Mg₄RuO₆ (112̄0) surface (space group R3̄c, No. 167), from the bulk band edges by ML-r²SCAN -> ionization potential 3.49 eV